Rough figures, taken from calculations and perturbed at random

rock-salt MgO, B_Mg-Na_Mg pair by approximate HSE06 => thermodynamic charge transition level (0/-1) from the valence band 6.88 eV
hexagonal La2O3, N on the O sublattice immediately neighbouring a single Al atom replacing La by approximate HSE06 (remark: the host may rearrange around Al_La–N_O(+7); Al_La–N_O(+7) may not be converged; Al_La–N_O(+5) may not be converged) => transition level above valence band (+7/+5) 0.95 eV
monoclinic HfO2 (P21/c), La substituting for Hf by approximate HSE06 (remark: the host may rearrange around La_Hf(+1); the host may rearrange around La_Hf(+2)) => thermodynamic +2/+1 level above the valence band 0.45 eV
Hf0.5Zr0.5O2 in hafnia's polar orthorhombic form, with Hf and Zr in alternate (001) planes, N_O-Ta_Hf pair by approximate HSE06 (remark: some electrons of N_O–Ta_Hf(-4) may be the host's own; some electrons of N_O–Ta_Hf(-5) may be the host's own; N_O–Ta_Hf(-5) may not be converged) => (-4/-5) level measured from the valence band maximum 5.72 eV